Output of a DFT surrogate (not simulated directly).

With ML-r2SCAN meta-GGA, we obtain for the (001) surface of Pt2CuB in Cmcm a WF of 5.12 eV. Calculations on orthorhombic Li4HfS4 in No. 62 with ML-r2SCAN meta-GGA yield a hole effective mass mp* of 1.86 m_e. Calculations on trigonal Th12In3Si3Bi2 in No. 162 with ML-r2SCAN meta-GGA yield a plasma frequency of 2.12 eV. Calculations on the (P_Ti + Ti_P) defect complex in trigonal Hf3TiAs2P2 in No. 156 (charge: 0) with ML-r2SCAN meta-GGA yield an energy cost of swapping two nearby atoms of 5.75 eV. Calculations on Nb_{Ti} in monoclinic ordered Zr0.5Ti0.5O2 in No. 13 (in the growth that favours it most) with ML-r2SCAN with HSE06 band edges (remark: further charges may be stable) yield a defect formation energy E^f for a mid-gap Fermi level of -0.44 eV. With ML-r2SCAN meta-GGA, we obtain for Mg2SnSe3 in Cmc21 a bulk elastic modulus of 37.9 GPa. With ML-r2SCAN meta-GGA, we obtain for monoclinic La2Hf3N6 in No. 12 a heat of formation of -1.74 eV/atom. Calculations on the AlP0.125As0.875/Hg0.375Mg0.625S0.625Se0.375 heterojunction, (001) orientation, at the in-plane lattice constant of In0.125Ga0.875As with ML-HSE06 + SOC (remark: this method failed a lab check) yield a VBO (first layer relative to the second layer) of 0.82 eV.